osmium ditelluride (C2, #5) was studied in ML-r2SCAN+rVV10, where its solar absorptance of an opaque sample equals 56 %. Ca2Si3 (Cmcm) was studied in ML-r2SCAN, where its solar absorptance of an opaque sample equals 49 %. Within ML-r2SCAN, AlZrRu2 (P4/mmm, #123) is found to have a solar absorptance of an opaque sample of 48 %. Within ML-r2SCAN, VNiSc2Ge2 (P3m1, #156) is found to have a solar absorptance of an opaque sample of 49 %. Co3CrTa2 (R-3m, #166) was studied in ML-r2SCAN, where its solar absorptance of an opaque sample equals 37 %. Within ML-r2SCAN, Ru3AlHf2 (P-3m1, #164) is found to have a solar absorptance of an opaque sample of 51 %. Zn3Cu2Ir2 (Ibam, #72) was studied in ML-r2SCAN, where its solar absorptance of an opaque sample equals 38 %. Pd28Ag2Ga3Mg3 (Pmma, #51) was studied in ML-r2SCAN, where its solar absorptance of an opaque sample equals 32 %. GaPd4ZnSc2 (P21/c, #14) was studied in ML-r2SCAN, where its solar absorptance of an opaque sample equals 40 %. AlAgLa4 (P21/m, #11) was studied in ML-r2SCAN, where its solar absorptance of an opaque sample equals 34 %. Al8Mg3Sr (P3m1, #156) was studied in ML-r2SCAN, where its solar absorptance of an opaque sample equals 20 %. Within ML-r2SCAN, Al2Zn3TaC2 (P3m1, #156) is found to have a solar absorptance of an opaque sample of 42 %.